Estimates only: a machine-learned model predicted what each named method would give, and no value below is a calculation or measurement. Some random noise has been added.

Evaluating the work of separation after relaxation for Ti(0001) deposited over C at 0.18 monolayer coverage on Ti-terminated Ti5Si3(10-11) (Mn5Si3 structure) (remark: not checked against measurements) with estimated DFT (r2SCAN) gives 4.16 J/m^2.
With estimated hybrid DFT (HSE06), the pairing energy (neutral defects, energy released on pairing) for a complex of an Au-on-W substitution and a Bi-on-S substitution (Au(W)–Bi(S)) in tungstenite (tungsten disulfide) (P63/mmc) is 1.0 eV.
Going by estimated DFT (r2SCAN), the impurity-modified work of separation for Sc(0001) deposited over a sheet density of 8.6e14 C atoms per cm² on TaN-terminated TaN(0001) (ε-TaN structure) (remark: not checked against measurements) should be 1.0 J/m^2.
Estimated DFT (r2SCAN) predicts the segregation energy (final minus initial energy as the dopant leaves the semiconductor interior for the best interface site) for the Sc_i defect in the interfacial region of PdSn/Si(111) (remark: an idealized interface) to be about -1.90 eV.
